Estimated by a model fitted to DFT

crystal, space group, case, functional, remark, result
wurtzite AlN, -, Sc substituting for Al beside P substituting for N, estimated HSE06, shallow levels aren't counted, ε(+2/+1) above the valence band maximum 0.7 eV
C, Fd-3m, "migration of interstitial chromium, diamond-cubic, charge 0", ML-HSE06, -, long-range migration barrier 2.56 eV
Si3N4, P63/m, "migration of interstitial Re, β-phase, charge +1", ML-estimated r2SCAN, -, migration enthalpy 0.83 eV
GaAs, F-43m, "Ni in interstitial configuration, q = +2, zinc-blende", ML-r2SCAN, -, energy barrier for diffusion (excluding formation) 0.69 eV
bixbyite In2O3, -, complex of Zn on the In site and a Mn_i interstitial, surrogate HSE06, shallow levels aren't counted, "+1/0 level, VBM-referenced 2.48 eV"
monoclinic ZrO2, -, Se-on-O substitution with the O interstitial as its nearest neighbour, estimated HSE06, -, defect-pair binding energy for Se_O(+2) + O_i(+2) → Se_O–O_i(+4) 1.6 eV
α-quartz SiO2, P3221, substitutional Cd on the Si site immediately neighbouring Ge occupying one Si site, ML-HSE06, shallow levels aren't counted, +1/0 charge-state transition energy above the VBM 0.59 eV
rutile GeO2, -, B_Ge-C_O complex, surrogate HSE06, shallow levels aren't counted, energy of the +1/-1 transition below the conduction band bottom 1.01 eV